# Surrogate-model predictions for real and hypothetical materials (not simulated directly)

Al$_4$ZnO$_7$ (C2/c) by ML-DFT (r2SCAN) → average phonon frequency 470 cm^-1
Cr$_2$Nd$_2$O$_7$ (P2$_1$2$_1$2) by ML-r2SCAN+U → vib. free energy (1000 K) -214 meV per atom
LaAl2Ni2SbN2 (Cmce) by ML-DFT (r2SCAN) → universal anisotropy index A^U 0.58
Cd$_2$BeMgS$_4$ (I$\bar{4}$2m), (110) surface plane, from the bulk band edges by ML-hybrid DFT (HSE06) → electron affinity χ 3.60 eV